These calculated values have been blurred a little, so none is exact.

What does approximate HSE06 hybrid DFT give for the E_bind (> 0 is attractive) for Sn_Si[0] + Fᵢ[+] -> (Sn_Si-Fᵢ)[+] of a Sn–F defect pair (Sn_Si–Fᵢ) in quartz (silica) (P3₂21, #154) (remark: Sn_Si–F_i(+1) can rearrange into a lower defect; Sn_Si–F_i can rearrange into a lower defect; the host may rearrange around Sn_Si–F_i(+1); F_i(+1) can rearrange into a lower defect; F_i can rearrange into a lower defect)? 0.61 eV.
Based on approximate HSE06 hybrid DFT, the E_bind (> 0 is attractive) for EF at the VBM for Ga on Al's site next to a vacancy of N in wurtzite AlN (P63mc) is estimated at 0.90 eV.
Next is Mg on Hf's site next to Sr on Hf's site in monoclinic HfO2 (P21/c) (remark: the host may rearrange around Mg_Hf–Sr_Hf(0); the host may rearrange around Sr_Hf(0)), where approximate HSE06 hybrid DFT puts the E_bind (> 0 is attractive) for Mg_Hf[0] + Sr_Hf[0] -> (Mg_Hf-Sr_Hf)[0] at about 1.10 eV.
The entry for N on O's site next to Ti on Hf's site in HfSiO4 (I41/amd) records the approximate PBE0 E_bind (> 0 is attractive) for N_O[-] + Ti_Hf[2-] -> (N_O-Ti_Hf)[3-] as about -1.6 eV.
In the case of a Mg–Si defect pair (Mg_Al–Si_Al) in aluminum nitride, the E_bind (> 0 is attractive) for Mg_Al[0] + Si_Al[+] -> (Mg_Al-Si_Al)[+] from approximate r2SCAN meta-GGA is 0.3 eV.
Approximate HSE06 hybrid DFT puts the E_bind (> 0 is attractive) for Si_In[+] + V_Ga[3-] -> (Si_In-V_Ga)[2-] for Si on In's site next to a vacancy of Ga in CuAu-I ordered InGaAs2 (P-4m2, an ordered alloy) (remark: Si_In–v_Ga can rearrange into a lower defect; v_Ga can rearrange into a lower defect) at about 0.97 eV.
The E_bind (> 0 is attractive) for C_O[0] + Hf_Al[+] -> (C_O-Hf_Al)[+] that approximate r2SCAN meta-GGA assigns to a C–Hf defect pair (C_O–Hf_Al) in α-aluminum oxide (R-3c, #167) is about -0.12 eV.
The E_bind (> 0 is attractive) for EF at the VBM obtained with approximate HSE06 hybrid DFT for a Sn–O defect pair (Sn_In–Oᵢ) in IGZO (P2/m, #10, an ordered alloy) is -0.66 eV.
Within approximate HSE06 hybrid DFT, the E_bind (> 0 is attractive) for Fermi level at the host's own trapped hole's level for a F–Ge defect pair (F_O–Ge_La) in A-lanthana comes to about 0.01 eV.
Density functional theory with approximate PBE0 puts the E_bind (> 0 is attractive) for N_O[0] + N_O[0] -> (N_O-N_O)[0] for a N–N defect pair (N_O–N_O) in zircon (ZrSiO₄) at about 1.42 eV.
Turning to a Mg–P defect pair (Mg_Si–P_Si) in beta-silicon nitride, the approximate PBE0 E_bind (> 0 is attractive) for Mg_Si[0] + P_Si[+] -> (Mg_Si-P_Si)[+] amounts to 0.1 eV.
The short answer is that the approximate HSE06 hybrid DFT E_bind (> 0 is attractive) for EF at the VBM for a Li–F defect pair (Li_Zn–Fᵢ) in IGZO (P2/m, #10, an ordered alloy) (remark: Li_Zn–F_i(+2) can rearrange into a lower defect; Li_Zn–F_i can rearrange into a lower defect; F_i can rearrange into a lower defect) is about 0.24 eV.
Within the approximate PBE0 approximation, the E_bind (> 0 is attractive) for Be_B[-] + Be_B[0] -> (Be_B-Be_B)[-] for a Be–Be defect pair (Be_B–Be_B) in hexagonal boron nitride takes the value 0.04 eV.
